monoclinic As2Se3(010)/SiC(100) [F-43m] junction by ML-r2SCAN+rVV10 (remark: this method failed a lab check) → work of separation 2.45 J/m²
Fm-3m CaF2(111) on P-1 CaGe2O5(10-1) by ML-r2SCAN+rVV10 (remark: this method failed a lab check) → work of separation 0.90 J/m²
orthorhombic Cs2S3(010)/hexagonal ZnO(11-20) junction by ML-r2SCAN+rVV10 (remark: this method failed a lab check) → work of separation 0.67 J/m²
TaN(10-10) [P-62m]/hexagonal YSF(0001) junction by ML-r2SCAN+rVV10 (remark: this method failed a lab check) → work of separation 1.76 J/m²
cubic VN(100)/rhombohedral ScAlCO(10-11) junction by ML-r2SCAN+rVV10 (remark: this method failed a lab check) → work of separation 1.57 J/m²
Pca21 HfO2(210) on P21/c NdCuS2(001) by ML-r2SCAN+rVV10 (remark: this method failed a lab check) → work of separation 1.30 J/m²
cubic SiGe(110)/trigonal HfS2(0001) junction by ML-r2SCAN+rVV10 (remark: this method failed a lab check) → work of separation 0.27 J/m²
monoclinic Lu2SiO5(10-1)/cubic Rb2O(111) junction by ML-r2SCAN+rVV10 (remark: this method failed a lab check) → work of separation 0.79 J/m²
body-centered cubic Na(110)/cubic LaH2(111) junction by ML-r2SCAN+rVV10 (remark: this method failed a lab check) → work of separation 0.54 J/m²
Pm-3m NiAl(110) on I4/mmm Ca4Bi2O(001) by ML-r2SCAN+rVV10 (remark: this method failed a lab check) → work of separation 1.06 J/m²
cubic MgAl2O4(110)/ilmenite-type CaSnO3(0001) junction by ML-r2SCAN+rVV10 (remark: this method failed a lab check) → work of separation 1.36 J/m²
trigonal CaZn2As2(0001)/CuAl2-type FeSn2(110) junction by ML-r2SCAN+rVV10 (remark: this method failed a lab check) → work of separation 1.14 J/m²